Estimates from a network trained on simulations for known or invented materials.

film of LaC2 on β-Ga2O3(001)
functional: ML-r2SCAN with HSE06 band edges
remark: this method failed a lab check
n-type barrier height: -0.04 eV

Sr2InGe3(0 0 1) surface in Pnma
functional: ML-DFT (r2SCAN)
work function: 3.32 eV

AgZnInSe3 in I-42d
functional: ML-r2SCAN+rVV10
E_f: -0.59 eV per atom

BeSn2 in Pna21
functional: ML-hybrid DFT (HSE06)
estimated energy gap: 0.00 eV

PbSnO3/Ba0.5Ca0.5Zr0.25Hf0.75O3 heterojunction grown on SrTiO3(001)
functional: an ML model of a dielectric-dependent hybrid + SOC
remark: this method failed a lab check
valence-band edge of the first layer above that of the second layer: 0.92 eV

cubic CsPbF3(100) covered by cubic YN(100)
functional: ML-r2SCAN+rVV10 with HSE06 band edges
valence-band edge of the film above that of the substrate: 0.86 eV

Zr2IrCN in I4/mmm, neutral N vacancy, N-rich
functional: ML-DFT (r2SCAN)
ΔEf: 2.56 eV

CdSi on amorphous ZrO2
functional: ML-DFT (r2SCAN)
remark: a learned potential made the glass; this method failed a lab check
effective work function of the metal on the dielectric: 3.93 eV

Ca3UO6 in Pnna, temperature: 300
functional: ML-DFT (r2SCAN)
r2SCAN-BTE orientationally averaged lattice thermal conductivity at 300 K in the isotopically pure limit: 3.10 W m⁻¹ K⁻¹

YbAl2P2(1 0 1) surface in I4/mmm
functional: ML-DFT (r2SCAN)
surface formation energy: 0.78 J/m^2

Zr3AsI3N2 in P1
functional: ML-r2SCAN+D4
estimated energy gap: 0.65 eV

Ta5IrGa2(1 1 2) surface in I4/mcm
functional: ML-DFT (r2SCAN)
work function: 4.03 eV